Approximate values: calculated results with some random noise added.

With exchange and correlation described by approximate DFT (r2SCAN), the energy of segregation per defect for a (101̄2) ruthenium grain boundary with one atom removed from the small-volume site per 3-fold cell is about -1.07 eV.
With the approximate LDA (VASP, on a learned potential's structure, mesh ang: 32) functional, the energy of segregation per defect for a Σ3(111) grain boundary in Mo with C in hole 1 works out to -2.1 eV.
For the Be_{Ga}-V_{Ga} associate in wurtzite GaN (P6₃mc) (remark: Be_Ga–v_Ga(+2) can rearrange into a lower defect; the host may rearrange around Be_Ga–v_Ga(+2); Be_Ga–v_Ga(+1) can rearrange into a lower defect; the host may rearrange around Be_Ga–v_Ga(+1); Be_Ga–v_Ga can rearrange into a lower defect), the (+1/+2) thermodynamic transition level below the conduction band edge at the approximate hybrid DFT (HSE06) level of theory is 2.73 eV.
Approximate DFT (r2SCAN) 3D migration energy barrier Em for Kᵢ migration in cuprite Cu₂O (q = +1): 0.39 eV.
We consider an interstitial Na atom at the Si₀.₅Ge₀.₅-on-Si(001) interface (1.69×10¹⁴ per cm²) (remark: the alloy is an ordered stand-in), for which the approximate hybrid DFT (HSE06) segregation energy E_seg from the Si₀.₅Ge₀.₅ interior is -0.09 eV.
Estimated binding energy (> 0 is attractive) for neutral pair from neutral constituents for Ge on Ga's site next to interstitial H in wurtzite GaN (P63mc) (approximate hybrid DFT (HSE06)): about 2.1 eV.
Checked the approximate DFT (r2SCAN) segregation energy E_seg from the GaAs interior for Sn in place of Al or Ga at the interface of AlAs on GaAs(001) (1.56×10¹⁴ per cm²) and got 0.00 eV.
The predicted binding energy (> 0 is attractive) for neutral pair from neutral constituents for Sn on In's site next to Te on As's site in CuAu-I ordered InGaAs2 (P-4m2, an ordered alloy), using approximate hybrid DFT (HSE06), is -0.28 eV.
In the approximate hybrid DFT (HSE06) description of Ca on Hf's site next to La on Hf's site in monoclinic HfO2 (P21/c), the metastable (-3/-2) thermodynamic transition level above the valence band edge is 1.2 eV.
